# ML estimates for known or invented materials (not first-principles results)

[ML-r²SCAN with HSE06 band edges] Ba4Nb2O9 (P63/m), N on O's site, in the growth that favours it most (remark: further charges may be stable): defect formation energy with E_F halfway between the VBM and CBM = 1.53 eV
[ML-r²SCAN with HSE06 band edges] Sr6Y2Ga4O15 (C2), La-on-Sr substitution (La_Sr), growth conditions giving the lowest defect formation energy (remark: further charges may be stable): defect formation energy with E_F halfway between the VBM and CBM = -0.82 eV
[ML-r²SCAN with HSE06 band edges] Hf2N2S (P63/mmc), vanadium-on-Hf substitution, growth conditions giving the lowest defect formation energy (remark: further charges may be stable): defect formation energy with E_F halfway between the VBM and CBM = 1.81 eV
[ML-r²SCAN with HSE06 band edges] Co3P3H2CO11 (Pm), vacant Co site (Va_Co), growth conditions giving the lowest defect formation energy (remark: further charges may be stable): defect formation energy with E_F halfway between the VBM and CBM = 1.09 eV